These calculated values have been blurred a little, so none is exact

Calculations on the C_N-Mg_B pair in h-BN with approximate HSE06 yield a E_B (neutral) of 1.5 eV.
With approximate HSE06, we obtain for a missing Ga atom beside substitutional B on the Ga sublattice in wurtzite GaN (remark: B_Ga–v_Ga can rearrange into a lower defect) a binding energy for E_F pinned at mid-gap of 0.43 eV.